Machine-learning estimates, not calculations

Compound	Theory	Remark	Interfacial work of separation [J m⁻²]
Ce(001)/LiTaO3(10−10) interface	estimated r2SCAN+rVV10	this method failed a lab check: a work of adhesion's change between two substrates	1.79
Sb(0001)/NaTaO3(010) interface	estimated r2SCAN+rVV10	this method failed a lab check: a work of adhesion's change between two substrates	0.31
P43212 Cu2S(100) on Pnma LaFeO3(100)	estimated r2SCAN+rVV10	-	0.69
Zr2Si(211) [I4/mcm]/ThNi2(0001) [P6/mmm]	estimated r2SCAN+rVV10	-	4.24
Pm-3m Ni3Ge(111) on Pm-3m FeNi3(111)	estimated r2SCAN+rVV10	-	4.56
Na(100) [Im-3m]/Ti(10-11) [P6_3/mmc]	estimated r2SCAN+rVV10	-	1.09
Ba3In2O6(001) [I4/mmm]/TiS3(001) [P2_1/m]	estimated r2SCAN+rVV10	-	0.38
VNi3(112) [I4/mmm]/LaCu2(0001) [P6/mmm]	estimated r2SCAN+rVV10	-	3.65
HfO2(100) [P4_2/nmc]/RbSmO2(10-14) [R-3m]	estimated r2SCAN+rVV10	-	1.66
Ta2GaC(0001) [P6_3/mmc]/ZrRh3(111) [Pm-3m]	estimated r2SCAN+rVV10	-	5.41
Zn(0001)/RhSi(110) interface	estimated r2SCAN+rVV10	this method has passed no lab check, and failed one on pairs that react	1.92
Pm-3m YAg(111) on P63/mmc Ti2AlC(0001)	estimated r2SCAN+rVV10	-	3.02
PtSi(100) [Pnma]/BaNb4O6(001) [P4/mmm]	estimated r2SCAN+rVV10	-	1.72
TiSe(10-10) [P6_3/mmc]/Lu2Ti2O7(110) [Fd-3m]	estimated r2SCAN+rVV10	this method failed a lab check: work of separation	0.84
Pd2Si(0001) [P-62m]/Er(0001) [P6_3/mmc]	estimated r2SCAN+rVV10	-	3.89
Fd-3m LaNi2(100) on I4/mmm In(001)	estimated r2SCAN+rVV10	-	2.37